Machine-learning estimates, not calculations

ML-r2SCAN+rVV10 gives AlN(0001)A on top of ZrS2(0001) a work of separation per unit area of 1.42 J/m^2.